Estimated by a model fitted to DFT

When a defect pair of an arsenic-for-oxygen substitution and a carbon-for-oxygen substitution in alpha-quartz silicon dioxide in P3_221 is calculated with estimated HSE06, the pairing energy (As_O^{-} + C_O^{0} → (As_O-C_O)^{-}, energy released on pairing) is 2.14 eV.
When a defect pair of a gallium-for-silicon substitution and a sodium-for-silicon substitution in β-silicon nitride is calculated with estimated HSE06, the pairing energy (Ga_Si^{-} + Na_Si^{3-} → (Ga_Si-Na_Si)^{4-}, energy released on pairing) is -1.78 eV.
We ran ML-predicted HSE06 on a defect pair of a carbon-for-gallium substitution and an interstitial fluorine atom in gallium(III) phosphide (GaP) and found that its pairing energy (C_Ga^{-} + F_i^{-} → (C_Ga-F_i)^{2-}, energy released on pairing) is 0.12 eV.
We ran ML-estimated HSE06 on Hf migration by the interstitial mechanism in TiO2 in P42/mnm (rutile, charge +2) and found that its migration barrier is 1.8 eV.
When a defect pair of a lanthanum-for-aluminum substitution and a phosphorus-for-aluminum substitution in aluminum nitride (AlN) is calculated with ML-HSE06, the pairing energy (La_Al^{0} + P_Al^{0} → (La_Al-P_Al)^{0}, energy released on pairing) is 0.66 eV.
When Ar migration by the interstitial mechanism in Cu2O in Pn-3m (cuprite, charge 0) is calculated with ML-HSE06, the migration barrier is 0.56 eV.
When a defect pair of a beryllium-for-lanthanum substitution and an interstitial potassium atom in rhombohedral LAO is calculated with ML-estimated HSE06, the pairing energy (neutral defects, energy released on pairing) is 5.54 eV.
When K migration by the vacancy mechanism in Al2O3 in C2/m (θ-phase, on Al's site, paired with a vacancy of Al, charge -5) is calculated with ML-r2SCAN, the migration barrier is 2.88 eV.
When a defect pair of an interstitial manganese atom and an interstitial sodium atom in germanium (Ge) is calculated with ML-estimated HSE06, the pairing energy (Fermi energy at the conduction band edge, energy released on pairing) is 0.29 eV.
When the sodium–vacancy pair moving on the yttrium sublattice in rhombohedral yttrium oxyfluoride in R-3m (q = -5) is calculated with ML-r2SCAN, the migration barrier is 2.64 eV.
When the scandium–vacancy pair moving on the titanium sublattice in titanium mononitride (TiN) is calculated with ML-r2SCAN, the migration barrier is 3.98 eV.
When interstitial molybdenum diffusion in bixbyite scandia in Ia-3 (q = +1) is calculated with ML-predicted HSE06, the migration barrier is 2.05 eV.
We ran surrogate HSE06 on Lu on In's site next to S on P's site in zinc-blende InP in F-43m and found that its pairing energy (Lu_In^{0} + S_P^{+} → (Lu_In-S_P)^{+}, energy released on pairing) is 0.12 eV.
We ran ML-estimated HSE06 on a vacancy of Ga next to interstitial K in wurtzite GaN in P63mc (remark: shallow levels aren't counted) and found that its E_CBM - E(0/+) is 2.43 eV.
When a defect pair of an iron-for-gallium substitution and a tungsten-for-gallium substitution in monoclinic gallium(III) oxide is calculated with ML-HSE06 (remark: shallow levels aren't counted), the E(-/0) - E_VBM is 3.98 eV.
When a defect pair of a vanadium-for-germanium substitution and an interstitial nitrogen atom in zinc-blende SiGe (ordered alloy structure) is calculated with ML-estimated HSE06, the pairing energy (Fermi energy at mid-gap, energy released on pairing) is 1.19 eV.